Crystal & Space group & Theory & Bulk modulus [GPa] \\
\hline
Cr2Co3Si & P63/mmc & ML-r²SCAN & 178 \\